Estimated by a model fitted to DFT

compound, space group, system, functional, result
monoclinic HfO2, P21/c, Si on O's site next to a vacancy of O, ML-estimated HSE06 hybrid DFT, pair binding energy for (Si_O-V_O)²⁻ from Si_O²⁻ + V_O⁰ (energy cost of separating the pair) 0.74 eV
α-Al2O3, -, Be at the Al position neighboring a Co interstitial defect (Be_Al–Co_i), ML-estimated HSE06 hybrid DFT, pair binding energy for (Be_Al-Co_i)⁺ from Be_Al⁻ + Co_i²⁺ (energy cost of separating the pair) 1.69 eV
HfZrO4, Pc, "P on O's site next to Si on Hf's site, an ordered alloy", estimated HSE06 hybrid DFT, pair binding energy for (P_O-Si_Hf)⁵⁺ from P_O⁵⁺ + Si_Hf⁰ (energy cost of separating the pair) 3.01 eV
wurtzite ZnO, P63mc, S on O's site next to interstitial K, ML-estimated HSE06 hybrid DFT, pair binding energy for (S_O-K_i)⁺ from S_O⁰ + K_i⁺ (energy cost of separating the pair) 0.09 eV
rutile TiO2, -, Zn at the Ti position neighboring a Cu interstitial defect (Zn_Ti–Cu_i), ML-predicted HSE06 hybrid DFT, pair binding energy for (Zn_Ti-Cu_i)⁰ from Zn_Ti²⁻ + Cu_i²⁺ (energy cost of separating the pair) 0.65 eV
monoclinic ZrO2, -, In at the Zr position neighboring Mg at the Zr position (In_Zr–Mg_Zr), ML-estimated HSE06 hybrid DFT, pair binding energy for (In_Zr-Mg_Zr)²⁺ from In_Zr⁺ + Mg_Zr⁺ (energy cost of separating the pair) 0.65 eV
monoclinic Ga2O3, -, I at the O position neighboring an O vacancy (I_O–V_O), estimated HSE06 hybrid DFT, pair binding energy for Fermi energy at mid-gap (energy cost of separating the pair) 0.08 eV
Si, -, substitutional Be neighboring a N interstitial defect (Be_Si–N_i), estimated HSE06 hybrid DFT, pair binding energy for neutral defects (energy cost of separating the pair) 2.24 eV